Estimates from a network trained on simulations for real and hypothetical materials:

- barium calcium iridium sulfide (Ba4Ca2IrS2) in P-62m: ML-r2SCAN+rVV10 elastic constant (C11) 49 GPa